Estimated by a model fitted to DFT

Within estimated HSE06, a complex of iodine substituting for oxygen and rhenium replacing a gallium atom in monoclinic Ga2O3 is found to have a binding energy (positive if they attract) (I_O(+1) + Re_Ga(+3) → I_O–Re_Ga(+4)) of -1.36 eV.
Within ML-predicted HSE06, the Cd_Al-Ta_Al complex in wurtzite AlN is found to have a binding energy with pair and constituents neutral of 4.18 eV.
The 1NN complex of Ta substituting for Zr with an interstitial Na atom in monoclinic ZrO2 was studied in ML-predicted HSE06, where its binding energy of the complex formed via Ta_Zr(0) + Na_i(+1) → Ta_Zr–Na_i(+1) equals 0.15 eV.
Interstitial Mn next to interstitial Mn in silicon was studied in ML-predicted HSE06, where its binding energy (positive if they attract) (Fermi level at the conduction band's bottom) equals 1.13 eV.
The Te_O-Y_Hf complex in HfZrO4 (Pc) (an ordered alloy) was studied in ML-predicted HSE06, where its binding energy (positive if they attract) (Fermi level at the conduction band's bottom) equals 0.12 eV.
Within ML-HSE06, the P_O-Sc_Al complex in α-Al2O3 (R-3c) is found to have a fixed-charge binding energy (q = +4) of 0.86 eV.
Al on the Si site adjacent to vanadium at an interstitial site in alpha-quartz silica (P3221) was studied in ML-predicted hybrid DFT (HSE06), where its binding energy (positive if they attract) (Fermi level at the conduction band's bottom) equals -0.53 eV.
One F atom in an interstitial position and the S-on-N substitution on neighbouring sites in hexagonal GaN was studied in estimated HSE06, where its binding energy (Fermi level at mid-gap) equals 0.67 eV.